Task: estimate the ML-r2SCAN+rVV10 result for MgBi (space group Pm).
Answer: elastic constant (C11) 64 GPa

Task: estimate the ML-r²SCAN result for Al1 Ca1 Zr6 (space group P-1, #2).
Answer: elastic constant (C11) 124 GPa

Task: estimate the ML-r²SCAN result for Ag2 Ba2 Y1 (space group P4/mbm, #127).
Answer: elastic constant (C11) 39 GPa

Task: estimate the ML-r²SCAN result for Ba1 In3 La3 Rh2 (space group P-62m, #189).
Answer: elastic constant (C11) 77 GPa

Q: What does ML-r²SCAN give for Au1 Ni5 Te8 (space group F-43m, #216)?
A: The elastic constant (C11) is 109 GPa.

Task: estimate the ML-r²SCAN result for F2 H3 K5 (space group C2/m, #12).
Answer: elastic constant (C11) 36 GPa

Task: estimate the ML-r2SCAN+rVV10 result for P1 Sb2 Te1 Y4 (space group P2/m, #10).
Answer: elastic constant (C11) 130 GPa

Q: What does ML-r²SCAN give for As3 O8 S4 Tm3 (space group I41/amd, #141)?
A: The elastic constant (C11) is 158 GPa.

Task: estimate the ML-r²SCAN result for LaAg3Si2 (space group P63/mmc).
Answer: elastic constant (C11) 145 GPa

Q: What does ML-r²SCAN give for Cl6 Mg1 Zn2 (space group P21/c, #14)?
A: The elastic constant (C11) is 32 GPa.

Task: estimate the ML-r²SCAN result for Hf1 Ni1 Rh1 Sc1 (space group P4mm, #99).
Answer: elastic constant (C11) 207 GPa

Q: What does ML-r²SCAN give for ordered PtIn0.25Ga0.75 (space group Pmm2, #25)?
A: The elastic constant (C11) is 212 GPa.